Surrogate-model predictions for materials that may not exist

Ag2 Pt1 (No. 141), interstitial Ag (Ag_i) diffusion, path: the easiest by ML-r2SCAN on a learned potential's paths -> migration energy 0.2 eV
Mo3 Rh1 Ti4 (No. 47), interstitial Ti (Ti_i) diffusion, path: the easiest by ML-r2SCAN on a learned potential's paths -> migration energy 0.3 eV
Ba6 In2 O1 (No. 225), O diffusion via vacancies, path: the easiest by ML-r2SCAN on a learned potential's paths -> migration energy 2.3 eV
zircon-type yttrium orthovanadate, Y diffusion via vacancies, ion charge: 3, path: the easiest by ML-r2SCAN on a learned potential's paths -> migration energy 2.4 eV
Na2 O12 Te3 Ti1 (No. 12), interstitial Te (Te_i) diffusion, ion charge: 2, path: the easiest by ML-HSE06 on a learned potential's paths -> migration energy 1.3 eV
K2Rb3Cu5F15 (P3m1), F migration by the vacancy mechanism, charge: -1, path: the easiest by ML-HSE06 on a learned potential's paths -> migration energy 0.2 eV
Mn5 O12 V2 (No. 12), interstitial Mn (Mn_i) diffusion, ion charge: 3, path: the easiest by ML-HSE06 on a learned potential's paths -> migration energy 1.2 eV
Hg1 K1 (No. 221), Hg diffusion via vacancies, path: the easiest by ML-r2SCAN on a learned potential's paths -> migration energy 0.6 eV
La2 Lu1 N4 (No. 47), Lu diffusion via vacancies, ion charge: 3, path: the easiest by ML-HSE06 on a learned potential's paths -> migration energy 2.2 eV
Al1 Sb3 Zr2 (No. 115), interstitial Zr (Zr_i) diffusion, path: the easiest by ML-r2SCAN+rVV10 on a learned potential's paths -> migration energy 1.0 eV
Ba1 Hf1 In2 Mg1 Se6 (No. 15), Se diffusion via vacancies, ion charge: -2, path: the easiest by ML-r2SCAN+rVV10 on a learned potential's paths -> migration energy 1.1 eV
ZrPdSb (F-43m), Zr migration by the interstitial mechanism, path: the easiest by ML-HSE06 on a learned potential's paths -> migration energy 1.2 eV
O5 P8 (No. 12), O diffusion via vacancies, ion charge: 2, path: the easiest by ML-HSE06 on a learned potential's paths -> migration energy 1.2 eV
Co1 O4 Sr1 Y1 (No. 107), interstitial O (O_i) diffusion, ion charge: -2, path: the easiest by ML-r2SCAN+U on a learned potential's paths -> migration energy 1.1 eV
K1 O8 Ta3 (No. 15), interstitial K (K_i) diffusion, ion charge: 1, path: the easiest by ML-r2SCAN on a learned potential's paths -> migration energy 1.0 eV
Ru1 Si3 Ti4 (No. 140), Si diffusion via vacancies, path: the easiest by ML-r2SCAN on a learned potential's paths -> migration energy 1.3 eV
MgPt2Cu (I4/mmm), Pt migration by the interstitial mechanism, path: the easiest by ML-r2SCAN on a learned potential's paths -> migration energy 0.5 eV
CaFeAs2 (P21/m), Ca migration by the vacancy mechanism, path: the easiest by ML-r2SCAN on a learned potential's paths -> migration energy 1.2 eV
ZnAl2O4 (zinc aluminate) (No. 52), interstitial Zn (Zn_i) diffusion, ion charge: 2, path: the easiest by ML-HSE06 on a learned potential's paths -> migration energy 0.5 eV
ordered Ga0.5Al0.5N (No. 33), Al diffusion via vacancies, ion charge: 3, path: the easiest by ML-r2SCAN on a learned potential's paths -> migration energy 2.4 eV
Sr2GeO4 (strontium orthogermanate) (No. 139), O diffusion via vacancies, ion charge: -2, path: the easiest by ML-HSE06 on a learned potential's paths -> migration energy 0.6 eV
ordered Ga0.25Al0.75N (No. 8), N diffusion via vacancies, ion charge: -3, path: the easiest by ML-r2SCAN on a learned potential's paths -> migration energy 3.0 eV
Mg15Cd (Cmcm), Cd migration by the interstitial mechanism, path: the easiest by ML-r2SCAN on a learned potential's paths -> migration energy 0.3 eV
B2S3 (boron sulfide) (No. 40), interstitial B (B_i) diffusion, ion charge: 3, path: the easiest by ML-r2SCAN+rVV10 on a learned potential's paths -> migration energy 0.8 eV